Predictions of a model fitted to DFT for known or invented materials.

orthorhombic Ba4As2S [Pnma, #62], neutral vacancy on the S sublattice, S-rich conditions by ML-r2SCAN+rVV10 → defect formation energy 5.13 eV